Surrogate-model predictions

{"compound": "In2O3", "space_group": "Ia-3", "system": "W hopping via vacancies, bixbyite, on In's site, paired with a vacancy of In, charge -3", "method": "ML-predicted r2SCAN", "kinetic barrier to long-range diffusion [eV]": 2.78}
{"compound": "germanium", "system": "Cd_i carrying total charge +2", "method": "ML-r2SCAN", "hopping barrier for long-range diffusion [eV]": 0.43}
{"compound": "SiC", "space_group": "P63mc", "system": "Zr(i)^+1, 4H", "method": "surrogate r2SCAN", "rate-limiting migration barrier [eV]": 2.33}
{"compound": "ZnSe", "space_group": "F-43m", "system": "Sc hopping via vacancies, zinc-blende, on Zn's site, paired with a vacancy of Zn, charge -1", "method": "ML-predicted r2SCAN", "rate-limiting migration barrier [eV]": 1.44}